ML-RPBE gives the (103) surface of BeB2O4 in I-4 a RPBE adsorption energy of Cl of 0.57 eV. ML-r²SCAN gives Al2 Ir1 Pt2 in I4/mmm a bulk modulus of 229 GPa.